# ML estimates for materials that may not exist

Within ML-r²SCAN, quasi-harmonic to first order, BaSi₁₀N₁₄ (P3̄, trigonal) is found to have a mean linear thermal expansion at 300 K by r2SCAN of 2.6 10⁻⁶/K. Within ML-r²SCAN, quasi-harmonic to first order, Rb₃V₅O₁₄ (P31m, trigonal) is found to have a mean linear thermal expansion at 300 K by r2SCAN of 12.7 10⁻⁶/K. Within ML-r²SCAN, quasi-harmonic to first order, LaNiP₂ (Pnma, orthorhombic) is found to have a mean linear thermal expansion at 300 K by r2SCAN of 11.9 10⁻⁶/K. Within ML-r2SCAN, Cs₂Cr₁₅Si₄ (I4/mmm, tetragonal) is found to have a mean linear thermal expansion at 300 K of 15.8 ppm/K. Within ML-r²SCAN, quasi-harmonic to first order, CrInNiO₄ (Pm, monoclinic) is found to have a mean linear thermal expansion at 300 K by r2SCAN of 6.7 10⁻⁶/K. Within ML-r²SCAN, quasi-harmonic to first order, Fe₆RhIr (C2/m, monoclinic) is found to have a mean linear thermal expansion at 300 K by r2SCAN of 9.2 10⁻⁶/K. Within ML-r²SCAN, quasi-harmonic to first order, NbIrGe₂ (Immm, orthorhombic) is found to have a mean linear thermal expansion at 300 K by r2SCAN of 8.0 10⁻⁶/K. CoGa₄Zn (I4/mcm, tetragonal) was studied in ML-r²SCAN, quasi-harmonic to first order, where its mean linear thermal expansion at 300 K by r2SCAN equals 17.4 10⁻⁶/K.